Surrogate-model predictions

compound & system & theory & result \\
\hline
zinc blende GaAs & complex of a Fe-on-Ga substitution and a Mg-on-Ga substitution (Fe$_\text{Ga}$–Mg$_\text{Ga}$) & ML-predicted HSE06 & association energy (energy released on pairing) for Fe$_\text{Ga}$ (q = -1) + Mg$_\text{Ga}$ (q = -1) → (Fe$_\text{Ga}$-Mg$_\text{Ga}$) (q = -2) -0.27 eV \\
4H-SiC & complex of an In-on-C substitution and a Ti-on-Si substitution (In$_\text{C}$–Ti$_\text{Si}$) & ML-HSE06 & association energy (energy released on pairing) for In$_\text{C}$ (q = 0) + Ti$_\text{Si}$ (q = 0) → (In$_\text{C}$-Ti$_\text{Si}$) (q = 0) 0.77 eV \\